Rough figures, taken from calculations and perturbed at random

approximate DFT-HSE06 gives the aluminum-vacancy pair (Al_Hf–V_O) in hafnia (space group Pca21) a (-/0) thermodynamic transition level above the valence band edge of 3.95 eV.
approximate DFT-HSE06 gives the iron-fluorine pair (Fe_Ga–F_i) in hexagonal gallium(III) nitride (remark: Fe_Ga–F_i can rearrange into a lower defect) a (-/0) thermodynamic transition level above the valence band edge of 0.74 eV.
approximate DFT-HSE06 gives the nitrogen-niobium pair (N_O–Nb_Zr) in baddeleyite (zirconium dioxide) (remark: N_O–Nb_Zr(+6) may not be converged; N_O–Nb_Zr(+5) may not be converged) a (5+/6+) thermodynamic transition level above the valence band edge of 0.95 eV.
approximate DFT-HSE06 predicts that C on O's site in hexagonal La2O3 (space group P-3m1) (remark: the host may rearrange around C_O(+6); C_O(+6) may not be converged; the host may rearrange around C_O(+4)) has a (4+/6+) thermodynamic transition level above the valence band edge of 2.72 eV.
approximate DFT-HSE06 predicts that interstitial H next to interstitial H in wurtzite AlN (space group P63mc) has a (0/2+) thermodynamic transition level above the valence band edge of 2.63 eV.
approximate DFT-HSE06 predicts that Li on Mg's site next to Na on Mg's site in MgO (space group Fm-3m) has a (2-/-) thermodynamic transition level above the valence band edge of 1.3 eV.
approximate DFT-HSE06 predicts that the magnesium-vacancy pair (Mg_Ga–V_Ga) in zinc-blende gallium(III) arsenide (space group F-43m) (remark: Mg_Ga–v_Ga can rearrange into a lower defect) has a (3-/2-) thermodynamic transition level above the valence band edge of 1.11 eV.
approximate DFT-HSE06 gives the beryllium-silicon pair (Be_Ga–Si_Ga) in beta-gallium(III) oxide (space group C2/m) a (0/+) thermodynamic transition level above the valence band edge of 0.95 eV.
approximate DFT-HSE06 gives the calcium-vacancy pair (Ca_Y–V_Y) in cubic yttria (remark: the host may rearrange around Ca_Y–v_Y(+1); the host may rearrange around Ca_Y–v_Y(0)) a (0/+) thermodynamic transition level above the valence band edge of 0.82 eV.
approximate DFT-HSE06 gives substitutional beryllium on the silicon site next to substitutional vanadium on the silicon site in 4H-silicon carbide (space group P63mc) (remark: at or just beyond a band edge in HSE06) a (3-/2-) thermodynamic transition level above the valence band edge of 3.26 eV.
approximate DFT-HSE06 predicts that Cl on Te's site next to a vacancy of Te in zinc-blende CdTe (space group F-43m) (remark: the host may rearrange around Cl_Te–v_Te(+1)) has a (+/3+) thermodynamic transition level above the valence band edge of 0.95 eV.
approximate DFT-HSE06 predicts that C on Al's site next to F on O's site in α-Al2O3 (space group R-3c) (remark: C_Al–F_O can rearrange into a lower defect) has a (2+/3+) thermodynamic transition level above the valence band edge of 0.75 eV.
approximate DFT-HSE06 gives a molybdenum–sulfur divacancy (V_Mo–V_S) in 2H-molybdenum disulphide (space group P63/mmc) (remark: a lower state of v_Mo–v_S(-1) may be missing) a (2-/-) thermodynamic transition level above the valence band edge of 0.91 eV.